ML estimates for known or invented materials (not first-principles results)

Calculations on Na4CaYb3H24Ir4 (space group F-43m) with ML-r2SCAN meta-GGA (remark: without LO-TO splitting) yield a highest-frequency Γ mode without LO–TO splitting of 2062 cm⁻¹. With ML-r2SCAN+rVV10, we obtain for Rb2SiS3 (space group C2/m) (remark: without LO-TO splitting) a highest-frequency Γ mode without LO–TO splitting of 596 cm⁻¹. With ML-r2SCAN+U, we obtain for NiIn4O6 (space group #167) (remark: without LO-TO splitting) a highest-frequency Γ mode without LO–TO splitting of 589 cm⁻¹. Calculations on FePTe (space group #14) with ML-r2SCAN meta-GGA (remark: without LO-TO splitting) yield a highest-frequency Γ mode without LO–TO splitting of 406 cm⁻¹. Calculations on PrAsS4 (space group I41/acd) with ML-r2SCAN meta-GGA (remark: without LO-TO splitting) yield a highest-frequency Γ mode without LO–TO splitting of 445 cm⁻¹. With ML-r2SCAN meta-GGA, we obtain for monocalcium aluminate (space group #182) (remark: without LO-TO splitting) a highest-frequency Γ mode without LO–TO splitting of 936 cm⁻¹. With ML-r2SCAN meta-GGA, we obtain for La4O4Mo3 (space group #38) (remark: without LO-TO splitting) a highest-frequency Γ mode without LO–TO splitting of 451 cm⁻¹. Calculations on ZrCa6O8 (space group #225) with ML-r2SCAN meta-GGA (remark: without LO-TO splitting) yield a highest-frequency Γ mode without LO–TO splitting of 583 cm⁻¹. With ML-r2SCAN+U, we obtain for Co6FeTl9F23 (space group #141) (remark: without LO-TO splitting) a highest-frequency Γ mode without LO–TO splitting of 491 cm⁻¹. With ML-r2SCAN meta-GGA, we obtain for Cs4Si3H10OF4 (space group #162) (remark: without LO-TO splitting) a highest-frequency Γ mode without LO–TO splitting of 2110 cm⁻¹. With ML-r2SCAN+rVV10, we obtain for C10H11Cl4GaN2 (space group #36) (remark: without LO-TO splitting) a highest-frequency Γ mode without LO–TO splitting of 3369 cm⁻¹. Calculations on ordered Na0.25Li0.75TeMoO6 (space group #74) with ML-r2SCAN meta-GGA (remark: without LO-TO splitting) yield a highest-frequency Γ mode without LO–TO splitting of 908 cm⁻¹. Calculations on AgCdScS3 (space group Cm) with ML-r2SCAN+rVV10 (remark: without LO-TO splitting) yield a highest-frequency Γ mode without LO–TO splitting of 347 cm⁻¹. Calculations on Ti5BaSe11 (space group #14) with ML-r2SCANh (remark: without LO-TO splitting) yield a highest-frequency Γ mode without LO–TO splitting of 324 cm⁻¹. With ML-r2SCAN meta-GGA, we obtain for Ni2Sc2Si (space group #71) (remark: without LO-TO splitting) a highest-frequency Γ mode without LO–TO splitting of 321 cm⁻¹. Calculations on Zn5Na3K5H18 (space group #2) with ML-r2SCAN meta-GGA (remark: without LO-TO splitting) yield a highest-frequency Γ mode without LO–TO splitting of 1758 cm⁻¹.